Surrogate-model predictions

Formula; Functional; Remark; Result
GaN(11−20) (wurtzite structure)/Sr(001) interface; surrogate r2SCAN+rVV10; this method failed its lab check; interface separation energy 1.58 J/m2
C(111) (diamond structure)/Pt(001) interface; surrogate r2SCAN+rVV10; this method failed its lab check; interface separation energy 2.27 J/m2
Tm(10-10) grown on Al(110); surrogate r2SCAN+rVV10; -; work of separation per unit area 2.58 J/m2
AlTi₄N₃(0001) grown on ThGe(100); surrogate r2SCAN+rVV10; -; work of separation per unit area 3.07 J/m2
P6/mmm VB2(10-11) on Im-3m Mo(110); surrogate r2SCAN+rVV10; -; work of separation per unit area 4.61 J/m2
RuAl(100) grown on Nb₅Te₄(110); surrogate r2SCAN+rVV10; -; work of separation per unit area 3.06 J/m2
P63/mmc C(0001) on P4/nmm SmSF(001); surrogate r2SCAN+rVV10; this method failed a lab check: work of separation; work of separation per unit area 0.26 J/m2
NbIr(110) grown on SrTiO₃(100); surrogate r2SCAN+rVV10; this method failed a lab check: work of separation; work of separation per unit area 2.98 J/m2
P21/c SrNb2O6(010) on P4/nmm CaHBr(001); surrogate r2SCAN+rVV10; -; work of separation per unit area 0.4 J/m2
CuAu(110) grown on Ge(100); surrogate r2SCAN+rVV10; this method failed a lab check: work of separation; work of separation per unit area 2.46 J/m2
CuAu₃(110) grown on LaPt₂(110); surrogate r2SCAN+rVV10; -; work of separation per unit area 3.23 J/m2
MoC(10-11) grown on Pt₂Si(101); surrogate r2SCAN+rVV10; -; work of separation per unit area 3.02 J/m2